## amorphous Hf48N30Ti22 at 2.249 g/cm³
ML-r²SCAN+rVV10 results
remark: a learned potential made the glass
formation energy E_f: -1.04 eV per atom

## a-Ge₀.₂₈As₀.₄₁Sb₀.₁₂Te₀.₁₉
ML-r²SCAN+rVV10 results
remark: a learned potential made the glass
formation energy E_f: 0.10 eV per atom

## a-Bi₀.₃₉Pb₀.₃₇Nb₀.₁₄W₀.₁O₁.₆
ML-r²SCAN+rVV10 results
remark: a learned potential made the glass
formation energy E_f: -1.74 eV per atom

## amorphous Ti₀.₅₆Al₀.₃₅B₀.₀₉ alloy
ML-r2SCAN results
remark: a learned potential made the glass
formation energy E_f: -0.22 eV per atom

## amorphous magnesium lanthanum zirconium hafnium oxynitride (La/(Mg+La+Zr+Hf) = 0.29, Zr/(Mg+La+Zr+Hf) = 0.19, Hf/(Mg+La+Zr+Hf) = 0.16, N/(N+O) = 0.12)
ML-r²SCAN+rVV10 results
remark: a learned potential made the glass
formation energy E_f: -3.19 eV per atom

## a-Ga₀.₁₁Se₀.₃S₀.₅₉
ML-r²SCAN+rVV10 results
remark: a learned potential made the glass
formation energy E_f: -0.09 eV per atom

## a-Al₀.₈₉Ge₀.₁₁O₁.₅₅
ML-r²SCAN+rVV10 results
remark: a learned potential made the glass
formation energy E_f: -3.03 eV per atom

## amorphous SiO2-P2O5-TiO2 (molar ratio 62.7:20.5:16.9)
ML-r²SCAN+rVV10 results
remark: a learned potential made the glass
formation energy E_f: -2.76 eV per atom

## amorphous Ta₀.₆₂Co₀.₃₈ alloy
ML-r2SCAN results
remark: a learned potential made the glass
formation energy E_f: 0.05 eV per atom

## amorphous Ge10Te83Se7
ML-r²SCAN+rVV10 results
remark: a learned potential made the glass
formation energy E_f: 0.09 eV per atom

## a-Ta₀.₅₄Al₀.₃₂Hf₀.₁₄O₂.₁₁
ML-r²SCAN+rVV10 results
remark: a learned potential made the glass
formation energy E_f: -3.17 eV per atom

## amorphous Sb28S44Lu28
ML-r²SCAN+rVV10 results
remark: a learned potential made the glass
formation energy E_f: -1.13 eV per atom

## amorphous GeO2-SiO2-B2O3-P2O5 (molar ratio 50:33.7:9.9:6.4)
ML-r²SCAN+rVV10 results
remark: a learned potential made the glass
formation energy E_f: -2.26 eV per atom

## a-Hf₀.₄₉Zr₀.₂₈Al₀.₂₃O₁.₈₉
ML-r²SCAN+rVV10 results
remark: a learned potential made the glass
formation energy E_f: -3.60 eV per atom

## a-Al₀.₄₅Si₀.₃Mg₀.₂₅O₁.₅₂
ML-r²SCAN+rVV10 results
remark: a learned potential made the glass
formation energy E_f: -3.08 eV per atom

## a-La₀.₉₈Te₀.₀₂O₁.₅₁
ML-r²SCAN+rVV10 results
remark: a learned potential made the glass
formation energy E_f: -3.62 eV per atom

## a-Ti₀.₅₆Ta₀.₄₄O₂.₂₂
ML-r²SCAN+rVV10 results
remark: a learned potential made the glass
formation energy E_f: -3.16 eV per atom

## amorphous titanium boron oxynitride (B/(Ti+B) = 0.21, N/(N+O) = 0.16)
ML-r²SCAN+rVV10 results
remark: a learned potential made the glass
formation energy E_f: -2.83 eV per atom

## a-Ge₀.₁₅Si₀.₂₂Te₀.₆₃
ML-r²SCAN+rVV10 results
remark: a learned potential made the glass
formation energy E_f: 0.04 eV per atom

## a-Zr₀.₃₁As₀.₂₉Se₀.₄
ML-r²SCAN+rVV10 results
remark: a learned potential made the glass
formation energy E_f: -0.94 eV per atom

## amorphous Ti63La27Nb10 oxide
ML-r²SCAN+rVV10 results
remark: a learned potential made the glass
formation energy E_f: -3.44 eV per atom

## a-Hf₀.₄₅Sc₀.₄₂Bi₀.₁₃O₁.₇₂
ML-r²SCAN+rVV10 results
remark: a learned potential made the glass
formation energy E_f: -3.47 eV per atom

## a-La₀.₅Hf₀.₄₄Lu₀.₀₆O₁.₇₂
ML-r²SCAN+rVV10 results
remark: a learned potential made the glass
formation energy E_f: -3.76 eV per atom

## amorphous Co₀.₄₇Fe₀.₃₄Ta₀.₁B₀.₀₉ alloy
ML-r2SCAN results
remark: a learned potential made the glass
formation energy E_f: 0.05 eV per atom

## amorphous Si63La31Ti6 oxide
ML-r²SCAN+rVV10 results
remark: a learned potential made the glass
formation energy E_f: -3.26 eV per atom

## a-Hf₀.₄₆Ta₀.₂₉Nb₀.₁₄Si₀.₁₁O₂.₂₁
ML-r²SCAN+rVV10 results
remark: a learned potential made the glass
formation energy E_f: -3.28 eV per atom

## a-In₀.₃₈Y₀.₃₁Zr₀.₂Ga₀.₁₁O₁.₆
ML-r²SCAN+rVV10 results
remark: a learned potential made the glass
formation energy E_f: -2.86 eV per atom

## a-In₀.₇₃Ge₀.₁₆Ga₀.₁₁O₁.₅₈
ML-r²SCAN+rVV10 results
remark: a learned potential made the glass
formation energy E_f: -1.80 eV per atom

## amorphous Al68O20Si12 oxide
ML-r²SCAN+rVV10 results
remark: a learned potential made the glass
formation energy E_f: -3.15 eV per atom

## a-La₀.₅₇Zr₀.₂₉W₀.₁₄O₁.₈₆
ML-r²SCAN+rVV10 results
remark: a learned potential made the glass
formation energy E_f: -3.51 eV per atom

## amorphous Zr41Hf38La21 oxide
ML-r²SCAN+rVV10 results
remark: a learned potential made the glass
formation energy E_f: -3.74 eV per atom

## amorphous Al47N45Zr8 oxynitride with 46% N
ML-r²SCAN+rVV10 results
remark: a learned potential made the glass
formation energy E_f: -1.78 eV per atom